Rough figures, taken from calculations and perturbed at random

rhombohedral LaAlO3, Mg_Al–H_i center by approximate DFT-HSE06 -> transition level above valence band (+2/+1) 0.26 eV
alpha-Al2O3 (space group R-3c), C_O–N_O center by approximate DFT-HSE06 -> transition level above valence band (0/-1) 4.33 eV
Si, P_Si–S_Si center by approximate DFT-HSE06 -> transition level above valence band (+1/0) 0.96 eV
monoclinic HfO2, S_O–S_O center by approximate DFT-HSE06 (remark: a level of S_O–S_O may be missing) -> transition level above valence band (+4/+2) 1.58 eV
GaN, C_Ga–F_i center by approximate DFT-HSE06 (remark: C_Ga–F_i(+2) can rearrange into a lower defect; C_Ga–F_i can rearrange into a lower defect) -> transition level above valence band (+2/+1) 0.23 eV
monoclinic Ga2O3, Li_Ga–Li_i center by approximate DFT-HSE06 (remark: the host may rearrange around Li_Ga–Li_i(+2)) -> transition level above valence band (+2/+1) 0.61 eV
zircon-type HfSiO4, B_Si–La_Hf center by approximate DFT-HSE06 -> transition level above valence band (0/-1) 1.36 eV
baddeleyite (ZrO2), C_O–F_O center by approximate DFT-HSE06 (remark: C_O–F_O(+7) may not be converged) -> transition level above valence band (+7/+5) 2.17 eV
AlN, Hf_Al–V_N center by approximate DFT-HSE06 (remark: Hf_Al–v_N(+4) may not be converged; at or just beyond a band edge in HSE06) -> transition level above valence band (+4/+3) -0.38 eV
Si2N2O (space group Cmc21), vacancy of O next to a vacancy of O by approximate DFT-HSE06 -> transition level above valence band (-1/-2) 6.16 eV
α-quartz GeO2, N_O–N_O center by approximate DFT-HSE06 -> transition level above valence band (+1/0) 3.62 eV
alpha-quartz SiO2 (space group P3221), Al on Si's site next to N on O's site by approximate DFT-HSE06 -> transition level above valence band (+1/0) 1.98 eV